Surrogate-model predictions

{"compound": "Zn₂SnO₄(010) [spinel (110)] on top of BeS(110)", "method": "ML-predicted r²SCAN+rVV10", "work of separation [J/m²]": 1.55}
{"compound": "La₃TaO₇(100) on top of CaMoO₄(001)", "method": "ML-predicted r²SCAN+rVV10", "work of separation [J/m²]": 0.68}
{"compound": "LaSe(100) on top of monoclinic Ga₂O₃(100)", "method": "ML-predicted r²SCAN+rVV10", "remark": "this method failed a lab check: work of separation", "work of separation [J/m²]": 0.88}
{"compound": "monoclinic MoO₂(010) on top of Bi₄Se₃(0001)", "method": "ML-predicted r²SCAN+rVV10", "work of separation [J/m²]": 0.39}